ML estimates for known or invented materials (not first-principles results)

crystal	space group	system	theory	remark	result
a-Si0.59Al0.21La0.2O0.57N0.82	-	-	ML-r²SCAN	a learned potential made the glass	static relative permittivity 12.3
Fe2GeO5	Pnma	(110) surface	ML-r²SCAN	-	ionization potential 6.74 eV
rhombohedral MgGaAsS	No. 160	-	ML-HSE	-	formation energy from the elements -0.94 eV/atom
Ga (010) in contact with La2O3 (0001)	-	-	ML-r²SCAN+rVV10 with HSE06 band edges	-	n-SBH 1.99 eV
monoclinic Zn2TiZrN4	No. 10	-	ML-r²SCAN	-	modulus of rigidity 89 GPa
a-HfSiO4 with a Hf3Re metal gate	-	-	ML-r²SCAN	a learned potential made the glass	unrelaxed Wad 2.82 J m⁻²
amorphous Ga68Sn32 oxide	-	-	ML-r²SCAN+rVV10	a learned potential made the glass	energy of formation -1.90 eV/atom
InP/In0.6875Ga0.3125As0.6875Sb0.3125 heterostructure, coherently strained to (110)-oriented InAs0.5625P0.4375	-	-	ML-HSE06+SOC	this method failed a lab check	valence band offset Ev(InP) − Ev(In0.6875Ga0.3125As0.6875Sb0.3125) -0.75 eV
orthorhombic Pd4Co7Ge	No. 38	(011) surface plane	ML-r²SCAN	-	specific surface energy 1.71 J m⁻²
double-layer GeS	-	-	ML-r²SCAN+rVV10	this method failed a lab check	separation energy per unit area 0.461 J m⁻²
trigonal CaMnHf2Se6	No. 162	(10-11) surface plane	ML-r²SCAN+rVV10	-	ionization potential 5.53 eV
rhombohedral GeAs2Se4	No. 166	(11-23) surface plane, from the bulk band edges	ML-r²SCAN+rVV10	-	ionization potential 4.92 eV
a-CaO–HfO2–ZrO2 (51 mol% CaO, 38 mol% HfO2, 11 mol% ZrO2)	-	-	ML-r²SCAN+rVV10	a learned potential made the glass	Young's modulus 101 GPa
In0.0625Al0.4375Ga0.5N/AlxGa1−xN (x = 0.625) heterostructure, coherently strained to (0001)-oriented AlN	-	-	ML-HSE06+SOC	this method failed a lab check	conduction band offset Ec(Al0.625Ga0.375N) − Ec(In0.0625Al0.4375Ga0.5N) 0.52 eV
P63mc AlN(10-10) on R-3m Tl2O(0001)	-	-	ML-r²SCAN+rVV10 with HSE06 band edges	-	valence band offset Ev(AlN) − Ev(Tl2O) -1.35 eV
a-Al2O3 with a Pt3Ta metal gate	-	-	ML-r²SCAN	a learned potential made the glass; this method failed a lab check	Φm,eff 4.83 eV
monoclinic Ba3CeCr2O9	No. 5	(100) surface plane	ML-r²SCAN+U+rVV10	-	ionization potential 3.88 eV
CaBr2	I41/acd	neutral Br vacancy, Br-rich	ML-r²SCAN+rVV10	-	formation enthalpy 4.35 eV
a-Fe28Ta14Ti12Si46 (at.%)	-	-	ML-r²SCAN	a learned potential made the glass	mass density ρm 7.37 g cm⁻³
amorphous Si81B12Al7 oxide	-	-	ML-r²SCAN	a learned potential made the glass	static relative permittivity 3.84
cubic Sn2Hg3	No. 213	(210) surface plane	ML-r²SCAN	-	specific surface energy 0.30 J m⁻²
orthorhombic Nb2Ge	No. 62	-	ML-r²SCAN	-	unscreened plasma frequency 3.14 eV
a-Si0.88Mg0.07Y0.05O1.34N0.38	-	-	an ML model of a learned potential	-	ρ_mass 2.62 g cm⁻³
Zn7BeSe8	P-1	-	ML-r²SCAN+rVV10	-	CBM effective mass 0.155 mₑ